Learned estimates of DFT results for possibly hypothetical materials (not simulated directly).

Within ML-HSE06, an O atom occupying a N lattice site in SrTiN<sub>2</sub> (space group P4/nmm) (remark: further charges may be stable) is found to have a transition level above valence band (+1/0) of 1.99 eV.
Within ML-HSE06, Cs2LiAs (space group Cmcm) is found to have a predicted band gap of 1.33 eV.
amorphous Si19S8Te73 was studied in ML-r2SCAN+D3 (remark: a learned potential made the glass), where its predicted gap without tail states equals 1.18 eV.
Within ML-r2SCAN, Mo in Ir at 900 K is found to have a free energy of segregation to grain boundaries of -0.14 eV.